{"formula": "Cs2Pb3Br8·F2O", "sg": "Cm", "xc": "ML-HSE", "estimated energy gap [eV]": 1.65}
{"formula": "Cu₅InO₄", "sg": "Pbcn", "xc": "ML-HSE", "estimated energy gap [eV]": 1.62}